Calculated results with some random noise added

zinc-blende ZnSe, In_i(+3) by approximate r2SCAN → rate-limiting migration barrier (in all three dimensions) 1.62 eV
GeO2 in P42/mnm, tin migration by the vacancy mechanism, rutile, on Ge's site, paired with a vacancy of Ge, charge -4 by approximate r2SCAN → migration barrier (along [0 0 1]) 2.38 eV
SiC in F-43m, interstitial H diffusion, 3C, charge +1 by approximate HSE06 → migration barrier (in all three dimensions) 0.66 eV
GaP in F-43m, Ti migration by the vacancy mechanism, zinc-blende, on Ga's site, paired with a vacancy of Ga, charge -2 by approximate r2SCAN → activation energy for migration (in all three dimensions) 1.57 eV
HfO2, Al on interstitial sites with charge +3, polar orthorhombic by approximate r2SCAN (remark: 1 of the search's elastic bands or relaxations gave no result, which could hide a lower path) → hopping barrier for long-range diffusion (along [0 0 1]) 2.08 eV
litharge-type SnO, S_int carrying total charge 0 by approximate r2SCAN → migration barrier (within the (0 0 1) plane) 1.3 eV